Machine-learning estimates for known or invented materials.

When Mo3 Sn10 Ti10 V2 (P-1) is calculated with ML-DFT (PBEsol), the modulus of rigidity (G) is 62 GPa. We ran ML-r2SCAN meta-GGA on Al1 Si1 Zr2 (Pmc2_1) and found that its modulus of rigidity (G) is 83 GPa.